Machine-learning estimates, not calculations

We ran ML-r2SCAN on interstitial Ru diffusion in polar orthorhombic HfO2 (neutral) and found that its migration barrier is 1.96 eV.